Crystal & Space group & Method & Remark & Result \\
\hline
a-Ti$_{0.7}$Y$_{0.3}$O$_{1.85}$ on In$_2$AsP & - & ML-r2SCAN with hybrid band edges & a learned potential made the glass; this method failed a lab check & conduction band offset (CBO, barrier for electrons) 1.90 eV \\
CuNaAsO$_4$ & Pnma, orthorhombic & ML-r²SCAN & - & bulk modulus B$_0$ 78 GPa \\
InZrSbO6 & P-31c & ML-r²SCAN & without LO-TO splitting & top zone-centre optical mode 708 cm⁻¹ \\
TiGaKSiO$_6$ & Cm, monoclinic & ML-GGA-PBEsol & - & optical dielectric constant 3.59 \\